Compound, Symmetry, Theory, εs
WScSr₂O₆, R-3, ML-r²SCAN+U and HSE06, 28
OsPb₁₅Te₂₄, R32, ML-r²SCAN and r²SCAN+rVV10, 58
NaCdAs, P4/nmm, ML-r²SCAN and r²SCAN+rVV10, 21
Bi2CrO6, Pca21, ML-r2SCAN meta-GGA, 32
Ni₇Sr₃P₆O₂₅, P-3m1, ML-r²SCAN+U and HSE06, 10
Bi₂Tl₃Cl₉, P1, ML-r²SCAN and r²SCAN+rVV10, 20
alpha-PtO₂, P6₃mc, ML-r²SCAN and r²SCAN+rVV10, 10
Pt₁₅BaO₃₁, P1, ML-PBE0, 11
LiTi3Mn2Si3Ir3, C2, ML-r2SCAN meta-GGA, 40
BiMg₂O₆P, Pnma, ML-r2SCAN meta-GGA, 11
CsPt2Se3, R-3m, ML-r²SCAN and r²SCAN+rVV10, 11
MgIrF6, R-3, ML-r2SCAN meta-GGA, 5.0
CuNiSbAsO7, P-1, ML-r²SCAN+U and HSE06, 11
AlInNiO₄, Cmcm, ML-r2SCAN meta-GGA, 10
RbTlEr₄Si₂W₄O₂₄, P2, ML-PBE0, 15
Tl2Mo3O12, Pbcn, ML-HSE06 hybrid DFT, 8
HgRaO₂, R-3m, ML-r2SCAN meta-GGA, 8
AlLiSi₂N₄, Pc, ML-r2SCAN meta-GGA, 8
HgPuV2O8, C2/m, ML-r2SCAN meta-GGA, 12
ordered Hg₀.₄Zn₀.₆Te, P3₂21, ML-r²SCAN and r²SCAN+rVV10, 16
GaAu₃BaS₄, C2/c, ML-r2SCAN meta-GGA, 12
Ag4SnBi2TeP2Se8, P-1, ML-r²SCAN and r²SCAN+rVV10, 31
CuBe₁₉O₂₀, P4₂/mmc, "ML-r²SCAN+U, with PBEsol+U's ε∞", 7
ZrCS₂O₂, I4₁/amd, ML-DFT (PBEsol), 13